At the ML-r2SCAN+rVV10 level, BaF2(111) [Fm-3m] on top of CsPbCl3(110) [Pm-3m] shows an interface dipole potential of -0.52 eV.
According to ML-r2SCAN+rVV10, Fm-3m PbSe(100) on Fd-3m N(111) has an interface dipole potential of -0.33 eV.